Estimates, from a fitted model

RT ML-estimated band gap of SiCr2S2O10: 3.7 eV
The room-temperature ML-estimated thermal conductivity for Cs<sub>2</sub>BaGaF<sub>7</sub> is approximately 0.56 W/(m K).
// Sb<sub>1.9</sub>Bi<sub>0.1</sub>Te<sub>3</sub>: ML-estimated thermal conductivity k is 0.0269 W/(cm K)
The ML-estimated total thermal conductivity characteristic of ZnSb2Ge is 8.5 W/m·K.